# Machine-learning estimates for materials that may not exist (not simulated directly)

formula, space group, method, result
B4C, Cm, ML-r2SCAN, r2SCAN-calculated ε_inf 6.80
SrNa2GeOTe3, P21/c, ML-r2SCAN, ε_inf 5.63
CsZn2F5, Cmcm, ML-r²SCAN0, ε_inf 2.18
Ra2Mg3H10, C2/m, ML-r2SCAN, r2SCAN-calculated ε_inf 4.04
SrHfV2WO11, Cc, ML-r2SCAN, ε_inf 3.89
AgH4IO6·H2O, P-1, ML-r²SCAN and r²SCAN+rVV10, ε_inf 3.11
AgNiInF6, P-31c, ML-HSE06, ε_inf 2.30
InAlSeS2, Cc, ML-HSE06, ε_inf 5.26
ordered Rb0.75Na0.25F, P63/m, ML-r²SCAN0, ε_inf 1.92
PdFe2O4, Pna21, ML-r²SCANh, ε_inf 6.82
Sr3ScMoO6, R-3c, ML-HSE06, ε_inf 4.18
BaZn2Sn3Te6, P-3m1, ML-r2SCAN, r2SCAN-calculated ε_inf 14.1
bixbyite Tm2O3, -, ML-r2SCAN, ε_inf 3.76
Sr2LaTaO6, P4/mbm, ML-HSE06, ε_inf 3.84
Rb2PdO2, Immm, ML-HSE06, ε_inf 3.81
Sb2TeS2, R-3m, ML-HSE06, ε_inf 19.4
Cu2MgGeTe2Se2, C2, ML-r2SCAN, r2SCAN-calculated ε_inf 11.4
Mg2GeO4, Fd-3m, ML-r2SCAN, ε_inf 3.21
ordered In0.4Al0.6N, C2, ML-r2SCAN, r2SCAN-calculated ε_inf 5.23
ZnAl2SnAs4, I-4, ML-r2SCAN, r2SCAN-calculated ε_inf 10.3
NaYCo2F8, Cmmm, ML-r²SCAN+U and HSE06, ε_inf 2.11
K2MgNiF6, Fm-3m, ML-r2SCAN, r2SCAN-calculated ε_inf 2.21
LaRbCuAs, Pmn21, ML-r2SCAN, r2SCAN-calculated ε_inf 11.3
PrAsO4, I41/a, ML-HSE06, ε_inf 3.53